Estimates, from a fitted model

Columns: ML-estimated high-frequency dielectric constant; ML-estimated band gap [eV]; ML-estimated volume per atom [Å³]; ML-estimated formation enthalpy [eV/atom]
Pd2RuCl8 is 5.2 1.50 24 -0.69
CuSb6SeO8F8 is 3.6 2.30 15.3 -1.8
Fm-3m Cs0.06Li0.94I is 3.6 5.94 29 -1.4
CeBr4 is 3.9 2.86 33 -1.9
LaF2 is 3.5 2.21 16.8 -3.9
NaNb3F8 is 3.4 2.00 13.2 -3.0
Tm2CdS3.99O0.01 is 5.3 2.55 24 -1.9
Rb3As2Zn3P is 7.2 1.23 28 -0.54